These calculated values have been blurred a little, so none is exact

approximate HSE06 gives the C vacancy as a nearest neighbour of an extra H atom between lattice sites in 4H-SiC a thermodynamic charge transition level (+3/+1) from the valence band of 0.43 eV.
approximate HSE06 predicts that the Al_Hf-Sr_Hf pair in monoclinic HfO2 (P21/c) has a pair binding energy at total charge -3 of 0.47 eV.